Output of a DFT surrogate for known or invented materials (not simulated directly)

ML-DFT-r2SCAN run on Li3PrV2O8 (space group P2/c, No. 13) finished: hole mass = 5 mₑ